Machine-learning estimates for real and hypothetical materials (not first-principles results)

According to ML-DD-RSH-CAM, a missing tellurium atom (Va_Te) in cubic copper vanadium telluride (P4̄3m, No. 215) (remark: further charges may be stable) has a (+/0) thermodynamic transition level above the valence band edge of 0.49 eV.
According to ML-HSE06, Sn on Bi's site in BiMgSc2O6 (R3) (remark: further charges may be stable) has a (+/0) thermodynamic transition level above the valence band edge of 1.07 eV.
At the ML-HSE06 level, sulfur on the phosphorus site (S_P) in monoclinic Zn₂Ge₂As₃P (C2, No. 5) (remark: further charges may be stable) shows a (+/0) thermodynamic transition level above the valence band edge of 1.15 eV.
At the ML-HSE06 level, molybdenum on the arsenic site (Mo_As) in monoclinic K₃Al₂As₃ (P2₁/m, No. 11) (remark: further charges may be stable) shows a (+/0) thermodynamic transition level above the valence band edge of 0.49 eV.
According to ML-HSE06, magnesium on the copper site (Mg_Cu) in triclinic Cu₂ZnSnSeS₃ (P1, No. 1) (remark: further charges may be stable) has a (+/0) thermodynamic transition level above the valence band edge of 1.13 eV.
According to ML-r2SCAN+rVV10 with HSE06 band edges, tin on the bismuth site (Sn_Bi) in tetragonal SrMgBiF (P4/nmm, No. 129) (remark: further charges may be stable) has a (+/0) thermodynamic transition level above the valence band edge of 0.05 eV.
According to ML-r2SCAN with HSE06 band edges, iron on the lithium site (Fe_Li) in orthorhombic Li₂(OH)I (Pnma, No. 62) (remark: further charges may be stable) has a (+/0) thermodynamic transition level above the valence band edge of 3.59 eV.
According to ML-HSE06, Sb vacancy in InGaSb2 (I-42d) (remark: further charges may be stable) has a (+/0) thermodynamic transition level above the valence band edge of 0.35 eV.
According to ML-DD-RSH-CAM, selenium on the phosphorus site (Se_P) in cubic indium monophosphide (F4̄3m, No. 216) (remark: further charges may be stable) has a (+/0) thermodynamic transition level above the valence band edge of 1.48 eV.
According to ML-HSE06, zirconium on the samarium site (Zr_Sm) in rhombohedral NaSmSe₂ (R3̄m, No. 166) (remark: further charges may be stable; 4f levels left out) has a (+/0) thermodynamic transition level above the valence band edge of 2.08 eV.
At the ML-r2SCAN with HSE06 band edges level, a hafnium self-interstitial (Hfᵢ) in rhombohedral SrHf₄(PO₄)₆ (R3̄, No. 148) (remark: further charges may be stable) shows a (+/0) thermodynamic transition level above the valence band edge of 5.76 eV.
According to ML-DD-RSH-CAM, a missing sulfur atom (V_S) in monoclinic CaCd₂Fe₂S₆ (C2/c, No. 15) (remark: further charges may be stable) has a (+/0) thermodynamic transition level above the valence band edge of 1.80 eV.
According to ML-HSE06, a hydrogen interstitial (Hᵢ) in monoclinic BiMoO₄F (C2/m, No. 12) (remark: further charges may be stable) has a (+/0) thermodynamic transition level above the valence band edge of 3.32 eV.
According to ML-HSE06, molybdenum on the niobium site (Mo_Nb) in hexagonal BiNb₇O₁₉ (P6̄c2, No. 188) (remark: further charges may be stable) has a (+/0) thermodynamic transition level above the valence band edge of 2.86 eV.
According to ML-r2SCAN with HSE06 band edges, terbium on the calcium site (Tb_Ca) in cubic Ca₃SnO (Pm3̄m, No. 221) (remark: further charges may be stable; 4f levels left out) has a (+/0) thermodynamic transition level above the valence band edge of 0.30 eV.
According to ML-HSE06, interstitial Ca in CaZn7O8 (P3m1) (remark: further charges may be stable) has a (+/0) thermodynamic transition level above the valence band edge of 2.75 eV.
According to ML-r2SCAN with HSE06 band edges, erbium on the sodium site (Er_Na) in orthorhombic RbNa₂YO₃ (Pmmn, No. 59) (remark: further charges may be stable; 4f levels left out) has a (+/0) thermodynamic transition level above the valence band edge of 4.27 eV.
According to ML-r2SCAN+rVV10 with HSE06 band edges, Zr on Bi's site in Bi3InAs2Se8 (C2/m) (remark: further charges may be stable) has a (+/0) thermodynamic transition level above the valence band edge of 0.66 eV.
According to ML-r2SCAN with HSE06 band edges, scandium on the lutetium site (Sc_Lu) in tetragonal lutetium orthotantalate (I4₁/a, No. 88) (remark: further charges may be stable) has a (+/0) thermodynamic transition level above the valence band edge of 0.71 eV.
According to ML-HSE06, fluorine on the tellurium site (F_Te) in triclinic Te₇Si₂₅ (P1, No. 1) (remark: further charges may be stable) has a (+/0) thermodynamic transition level above the valence band edge of 0.72 eV.
According to ML-r2SCAN with HSE06 band edges, N on O's site in AgScO2 (R-3m) (remark: further charges may be stable) has a (+/0) thermodynamic transition level above the valence band edge of 0.49 eV.
At the ML-r2SCAN with HSE06 band edges level, a sulfur-on-iridium antisite defect (S_Ir) in orthorhombic MgCrIrS₄ (Imma, No. 74) (remark: further charges may be stable) shows a (+/0) thermodynamic transition level above the valence band edge of 0.75 eV.
According to ML-r2SCAN+rVV10 with HSE06 band edges, a sulfur-on-cadmium antisite defect (S_Cd) in orthorhombic MgCd₂S₃ (Cmc2₁, No. 36) (remark: further charges may be stable) has a (+/0) thermodynamic transition level above the valence band edge of 0.90 eV.
According to ML-HSE06, tellurium on the oxygen site (Te_O) in tetragonal ordered Mg₀.₇₅Hg₀.₂₅O (P4/mmm, No. 123) (remark: further charges may be stable) has a (+/0) thermodynamic transition level above the valence band edge of 0.82 eV.